Learned estimates of DFT results (not calculations).

| Compound | Symmetry | Case | Theory | Formation enthalpy [eV] |
|---|---|---|---|---|
| tetragonal Pd₃BeS₄ | No. 121 | point defect V_S×, in the sulfur-rich limit | ML-DFT (r2SCAN) | 2.23 |
| orthorhombic Lu₃TaO₇ | No. 20 | point defect V_Lu×, in the lutetium-rich limit | ML-DFT (r2SCAN) | 12.96 |
| Sr2Ta15O32 | R-3 | neutral O vacancy, O-rich | ML-DFT (r2SCAN) | 5.70 |
| trigonal Ba₃TaZn₃Ag₈W | No. 164 | point defect V_Ba×, in the barium-rich limit | ML-DFT (r2SCAN) | 2.17 |
| tetragonal PtGa | No. 123 | point defect V_Pt×, in the platinum-rich limit | ML-DFT (r2SCAN) | 0.77 |
| tetragonal AgSbAs₂ | No. 122 | point defect V_Ag×, in the silver-rich limit | ML-r2SCAN+rVV10 | 0.35 |
| rhombohedral K₃SbSe₃S | No. 161 | point defect V_Se×, in the selenium-rich limit | ML-r2SCAN+rVV10 | 1.07 |
| trigonal In₃NiPdPt | No. 156 | point defect V_Pd×, in the palladium-rich limit | ML-DFT (r2SCAN) | 0.86 |